Task: estimate the ML-r2SCAN result for the (001) surface of Cd5B12N12Se5 in P-1.
Answer: ionization energy 5.5 eV

Task: estimate the ML-r²SCAN+rVV10 result for the (011) facet of Sr2CdO2At2 in P2_1/c, no. 14.
Answer: ionization energy 5.2 eV

Q: What does ML-r2SCAN give for the (01-18) facet of Pd3Si2S6 in R-3m, no. 166?
A: The ionization energy is 6.0 eV.

Q: What does ML-r²SCAN+rVV10 give for the (011) surface of Dy3S2Br5 in Pnma (remark: 4f levels left out)?
A: The ionization energy is 7.0 eV.

Q: What does ML-r²SCAN+D4 give for the (010) facet of LaBiOS2 in Pmn2_1, no. 31?
A: The ionization energy is 5.4 eV.

Task: estimate the ML-r²SCAN+rVV10 result for the (21-34) surface of La3ScO6 in R-3.
Answer: ionization energy 4.3 eV

Q: What does ML-r²SCAN+U give for the (311) facet of Mg2Ta2Mo3O14 in Fddd, no. 70?
A: The ionization energy is 5.6 eV.

Q: What does ML-r2SCAN give for the (010) facet of RbZnScTe3 in Cmcm, no. 63?
A: The ionization energy is 2.7 eV.

Task: estimate the ML-r²SCAN+U+rVV10 result for the (02-21) surface of Ni(IO3)2 in R-3.
Answer: ionization energy 6.8 eV

Task: estimate the ML-r2SCAN result for the (100) surface of MgZn3O4 in I4/mmm.
Answer: ionization energy 5.0 eV

Q: What does ML-r2SCAN give for the (30-1) surface of SrLi2Ca2GeS10 in C2?
A: The ionization energy is 5.2 eV.

Task: estimate the ML-r2SCAN result for the (100) surface of CuPtO2 in I4122.
Answer: ionization energy 5.4 eV

Q: What does ML-r2SCAN give for the (10-14) facet of SrGe(BO3)2 in R-3, no. 148?
A: The ionization energy is 6.6 eV.

Task: estimate the ML-r2SCAN result for the (010) facet of C4O2N10 in P2_12_12_1, no. 19.
Answer: ionization energy 7.5 eV

Q: What does ML-r2SCAN give for the (111) facet of Y2SeO6 in P4/mbm, no. 127?
A: The ionization energy is 6.7 eV.

Task: estimate the ML-r²SCAN+U+rVV10 result for the (001) surface of MgSiO5 in P4/n.
Answer: ionization energy 7.3 eV

Task: estimate the ML-r2SCAN result for the (11-20) facet of ordered In0.3Al0.7N in R3m, no. 160.
Answer: ionization energy 5.1 eV

Q: What does ML-r2SCAN give for the (113) facet of K5In3F14 in P4/mnc, no. 128?
A: The ionization energy is 7.6 eV.

Task: estimate the ML-r²SCAN+U result for the (100) surface of SrHfVO5 in C2/c.
Answer: ionization energy 4.0 eV

Q: What does ML-r²SCAN+rVV10 give for the (110) surface of GaAs in P-421m?
A: The ionization energy is 5.2 eV.

Task: estimate the ML-r²SCAN+U result for the (110) facet of inverse spinel copper(II) gallate in P4_122, no. 91.
Answer: ionization energy 6.1 eV

Task: estimate the ML-r²SCAN+U+rVV10 result for the (100) facet of Cu2In2O5 in Pna2_1, no. 33.
Answer: ionization energy 5.7 eV

Task: estimate the ML-r²SCAN+rVV10 result for the (100) facet of C16H18Se2 in P-1, no. 2.
Answer: ionization energy 4.8 eV

Q: What does ML-r2SCAN give for the (11-20) surface of La6TeO12 in R-3?
A: The ionization energy is 4.1 eV.